Estimates, from a fitted model

Columns: ML-estimated elastic stiffness c_12 [GPa]; ML-estimated thermal conductivity k [W m⁻¹ K⁻¹]; ML-estimated Debye temperature [K]; ML-estimated H_V [GPa]
Hf<sub>0.92</sub>Se<sub>0.9</sub>S<sub>0.1</sub>, 77 2.89 300 5.3
V<sub>0.7</sub>Cr<sub>0.3</sub>, 140 40.0 430 4.30
LuNi<sub>1.3</sub>V<sub>0.7</sub>B<sub>2</sub>C, 151 22.0 440 11.4
Ag2F6Os, 37.0 1.12 180 1.93
HgSe<sub>0.96</sub>S<sub>0.04</sub>, 47.6 0.92 150 0.370
Pb<sub>3</sub>CdNb<sub>2</sub>O<sub>9</sub>, 73 1.15 290 4.45
V0.59Cr0.41, 131 47.6 450 4.89
KLiSeO<sub>4</sub>, 22.8 1.61 310 1.69
Sc2Pt3Ga, 124 18.8 270 6.5
Ti0.16V0.84, 120 17.0 380 3.18
AlSi<sub>3</sub>, 51 32.4 520 6.6
K4NaCo2F9, 29.2 2.01 370 1.84
CuIn(BO<sub>3</sub>)<sub>2</sub>, 129 9.4 550 10.2
Fe<sub>3</sub>Ga<sub>0.4</sub>Al<sub>0.6</sub>, 138 18.9 400 3.80
Ga<sub>0.1</sub>Ti<sub>0.9</sub>Te<sub>1.97</sub>, 23.0 2.18 200 1.54
ZrB<sub>2</sub>Co<sub>2</sub>N, 168 18.7 590 15.6
K<sub>0.96</sub>Na<sub>0.04</sub>O<sub>1.87</sub>, 23.5 1.38 240 1.35
Ir<sub>0.09</sub>Re<sub>0.91</sub> [P6<sub>3</sub>/mmc], 262 37.3 410 7.6
CoHC<sub>2</sub>O<sub>5</sub>, 51 3.33 450 3.73
CuH<sub>2</sub> [P4<sub>2</sub>/mnm], 58 7.6 420 2.76
Au<sub>0.86</sub>Fe<sub>0.14</sub> [Fm-3m], 137 31.0 160 1.91
Re<sub>3</sub>Ir, 252 46.9 420 7.7
Fe<sub>2.6325</sub>Co<sub>0.2925</sub>Ca<sub>0.081</sub>Mg<sub>0.069</sub>Al<sub>1.9</sub>Si<sub>3</sub>O<sub>12</sub>, 113 4.35 710 13.2
LiHfGaPbS<sub>5</sub>, 28.7 1.01 240 2.80
V<sub>0.9</sub>Cr<sub>0.1</sub>, 124 24.7 410 3.54
Sr<sub>2</sub>EuZnS<sub>4</sub>, 27.4 1.46 280 2.61
RhPt<sub>3</sub>, 229 60 280 0.79
Cs<sub>2</sub>KPrI<sub>6</sub> [Fm-3m], 6.9 0.446 100 0.493
ZrSe0.0969Br3.1331 [P63/mcm], 9.5 0.83 150 1.41
YPd, 71 47.6 240 1.66
PbBr4, 9.6 0.55 100 0.420
Mo<sub>2.99</sub>W<sub>0.01</sub>Sb<sub>7</sub>, 84 5.6 280 4.01